* Sc₁₁Ni₄Ga₉ in Cmmm: ML-DFT (r2SCAN) predicted energy band gap 0.00 eV
* CdZnO2 in R-3m, (10-17) surface, from the bulk band edges: ML-DFT (r2SCAN) VBM depth below vacuum 5.28 eV
* YLu₂O₄Cl in P4/mmm, at 300 K: ML-DFT (r2SCAN) κ_L (isotopically pure) 7.2 W/(m K)
* W(110)–quartz-structured GeO₂(0001) interface: ML-r²SCAN+rVV10 with HSE06 band edges n-type SBH 0.83 eV